Estimates, from a fitted model

For each compound: ML-estimated bandgap [eV]; ML-estimated high-frequency dielectric constant; ML-estimated thermal conductivity [W/(m K)]; ML-estimated bulk modulus [GPa]
AsH4NBr6: 2.70 3.65 0.79 10.8
NaMgV0.6Nb0.4O4: 3.47 3.29 2.43 84
RbCo2Br5: 2.91 3.35 0.91 13.9
Li2BaSiS4: 4.22 4.40 1.95 44.6
Yb4Zr(SO)4: 2.02 5.9 2.14 106
AuEuAsS4: 1.54 8.0 1.02 38.3
GaH2C2Br3O: 3.95 2.97 1.71 8.9
CaMnTeS6: 1.55 7.5 1.23 34.7
V2GdSbO8: 2.12 4.45 2.89 110
S0.5Te0.5: 1.38 11.4 1.91 17.0
FeAl4Se7 (Pc, No. 7): 2.33 5.6 1.82 41.6
PdS0.24O0.76: 0.83 11.6 10.7 158
C0.2Ge0.8: 0.99 12.1 21.0 103
Ca3Gd2(PS4)4: 3.07 5.3 1.09 41.4
Ba2HfZrO6: 4.79 4.33 5.7 162
MgTaCdAg5F8: 2.55 3.70 0.67 69
Sr0.1Pb0.9Se: 0.43 20.0 1.03 51
Co4SiC4: 0.56 17.9 10.1 224
Sn0.8Ge0.2Te2: 0.28 14.9 0.76 25.2
Rb3AlTe3: 2.78 4.04 0.61 14.0
KBaCO3F: 6.29 2.47 1.37 44.7
VCd2BiSe6: 1.03 9.8 0.52 35.1
Hf0.8Sn0.2S2: 1.72 6.9 3.23 42.2
CaCrNbO5: 2.34 4.62 3.06 147